Output of a DFT surrogate (not simulated directly)

[ML-r2SCAN] Sc₃In/Si (111) Schottky junction, with segregated Pt: interface energy = -1.2 J/m²
[ML-r²SCAN+U] Li2Mn3Br4Cl4 [C2221]: hole mass = 4 m_e